Surrogate-model predictions for real and hypothetical materials

Zn$_{2}$CO$_{4}$ (space group #74)
functional: ML-r2SCAN
optical permittivity ε$_{opt}$: 3.46

Sr$_{2}$CdFeO$_{3}$S (space group #129)
functional: ML-HSE06
optical permittivity ε$_{opt}$: 4.62

Sr6HfSiO10 (space group Cc)
functional: ML-HSE06
optical permittivity ε$_{opt}$: 3.24

Be$_{19}$Zn$_{19}$S$_{2}$N$_{24}$ (space group #4)
functional: ML-r²SCANh
optical permittivity ε$_{opt}$: 5.24

Mg6Bi3As (space group Ia-3)
functional: ML-HSE06
optical permittivity ε$_{opt}$: 10.2

K$_{2}$GeO$_{3}$ (space group #19)
functional: ML-HSE06, on the structure from r²SCAN
ion-clamped dielectric constant from the HSE06 hybrid functional: 2.52

Ba$_{2}$Sr$_{4}$La$_{3}$Sc$_{3}$O$_{15}$ (space group #129)
functional: ML-r2SCAN
optical permittivity ε$_{opt}$: 4.02

H13C11SN7 (space group P-1)
functional: ML-HSE06
optical permittivity ε$_{opt}$: 2.88

Tl2Fe(H2P2O7)2·2H2O (space group P-1)
functional: ML-HSE06
optical permittivity ε$_{opt}$: 2.65

Pt2TiO6 (space group P321)
functional: ML-HSE06
optical permittivity ε$_{opt}$: 8.2

scheelite-type EuMoO$_{4}$
functional: ML-PBEsol+U
optical permittivity ε$_{opt}$: 5.85

MgMoO$_{4}$ (space group #13)
functional: ML-r2SCAN
electronic dielectric permittivity ε$_{el}$ (r2SCAN meta-GGA): 4.51